A fitted model's guesses for real and hypothetical materials.

[ML-DFT (r2SCAN)] CaGd2CuO5 [#62]: largest atomic moment = 7 μB
[ML-DFT (r2SCAN)] CuGeC [#164]: unscreened plasma energy of free electrons = 5.0 eV
[ML-r²SCAN+rVV10] P63/mmc Zr(0001) on Fm-3m TiN(100): contact potential = 1.6 eV
[ML-DFT (r2SCAN)] SnTiSe2 [#194]: rms Fermi velocity = 5.5 ×10⁵ m/s
[ML-DFT (r2SCAN)] YAg2Au2 [#139]: interband ε2 (0.5 eV) = 46
[ML-r²SCAN+rVV10] Cs6Tl2Si6Se5S15 [#189]: highest longitudinal phonon frequency at gamma = 598 cm-1
[ML-r²SCAN+rVV10] La8Th4Ge3P6S3 [Cm]: Debye temperature = 295 K
[ML-r²SCAN with HSE06's shift] a-(GeO2)0.62(Y2O3)0.266(HfO2)0.114 (remark: a learned potential made the glass; this method failed a lab check): refractive index at 633 nm = 1.90
[ML-r²SCAN+rVV10] NaTbTe2 [R-3m]: vibrational free energy (100 K) = 11 meV/atom
[ML-r²SCAN shifted to the HSE06 gap] Cs3LiOs4O12 [#62]: efficiency of an ideal solar cell 0.5 μm thick by direct absorption = 21 %
[ML-HSE06 + SOC] Al0.75Ga0.25As0.625Sb0.375/In0.125Al0.8125Ga0.0625P heterostructure, coherently strained to (001)-oriented AlP: predicted first layer's gap = 0.8 eV
[ML-DFT (r2SCAN)] Ga12Fe5Ag2Rh5 [#12]: least unscreened plasma energy over polarisations = 2.1 eV
[ML-DFT (r2SCAN)] Pt3Zn [#166]: elastic constant (C13) = 158 GPa
[ML-r²SCAN+rVV10 shifted to the HSE06 gap] Sr6Si2NH [#14]: refractive index at long wavelengths = 3.2
[ML-DFT (r2SCAN)] Y4TiSi2O9F6 [#63], at a temperature of 300 K: lattice thermal diffusivity = 1.8 mm²/s
[ML-r²SCAN+rVV10] Na2Ac2Bi2S [#139]: cohesive energy with spin-orbit coupling = 3.6 eV/atom